Task: estimate the ML-r2SCAN+rVV10 result for the ilmenite-structured MgTiO3(0001)–AgMg(110) interface (remark: this method failed a lab check).
Answer: work of separation 1.24 J/m²

Q: What does ML-r2SCAN+rVV10 give for the Mg-terminated cubic perovskite-structured KMgF3(001)–Re(0001) interface (remark: this method failed a lab check)?
A: The work of separation is 0.55 J/m².